Estimates for ideal, clean interfaces

[estimated r2SCAN+rVV10] AgMg(110)/MgWO4(−111) (wolframite structure) interface (remark: this method failed a lab check: a work of adhesion's change between two substrates): ideal work of separation = 0.89 J/m²
[estimated r2SCAN+rVV10] Tl(0001) on Sn-ended Zr2SnC(0001) (211 MAX structure) (remark: this method has passed no lab check, and failed one on pairs that react): ideal work of separation = 1.37 J/m²